Estimated by a model fitted to DFT

When the tetragonal Ti5Se4(110)/perovskite LaLuO3(100) interface is calculated with ML-r2SCAN+rVV10 (remark: this method failed a lab check: work of separation), the separation work is 1.3 J m⁻².
When the hexagonal Ru(10-10)/cubic ZrIr3(110) interface is calculated with ML-r2SCAN+rVV10, the separation work is 5.2 J m⁻².